Machine-learning estimates, not calculations

ML-estimated HSE06 hybrid DFT run on low quartz (SiO₂), S-Cr pair (S_O–Crᵢ) (remark: shallow levels aren't counted) finished: (0/-) defect level above the top of the valence band = 7.11 eV
ML-HSE06 hybrid DFT run on cubic AlAs, Si-Na pair (Si_Al–Naᵢ) finished: Eb (energy released on pairing) for Si_Al (q = +1) + Naᵢ (q = +1) -> (Si_Al–Naᵢ) (q = +2) = -0.4 eV